Machine-learning estimates, not calculations

estimated HSE06 hybrid DFT predicts that Mg on Hf's site next to Te on O's site in monoclinic HfO2 (P21/c) (remark: shallow levels aren't counted) has a (4+/6+) transition level above the valence band of 0.6 eV.
ML-HSE06 hybrid DFT gives a B–Mg defect pair (B(Al)–Mg(Al)) in θ-alumina (remark: shallow levels aren't counted) a (0/+) donor level above the valence band of 0.26 eV.
ML-HSE06 hybrid DFT predicts that a Ge–vacancy defect pair (Ge(Si)–Va(Si)) in β-silicon carbide (remark: shallow levels aren't counted) has a (-/0) acceptor level above the valence band of 1.42 eV.
estimated HSE06 hybrid DFT gives a N–W defect pair (N(O)–W(Zr)) in monoclinic zirconia (No. 14) (remark: shallow levels aren't counted) a (-/0) acceptor level above the valence band of 4.05 eV.
ML-estimated HSE06 hybrid DFT gives an Ag–Cu defect pair (Ag(Si)–Cuᵢ) in quartz (silica) (No. 154) (remark: shallow levels aren't counted) a (2-/-) double acceptor level above the valence band of 4.3 eV.